Machine-learning estimates for materials that may not exist (not first-principles results).

We ran ML-DFT-r2SCAN on Ga29Ge16Te40Se15 glass (at.%) (remark: a learned potential made the glass) and found that its static dielectric constant ε0 is 16.5.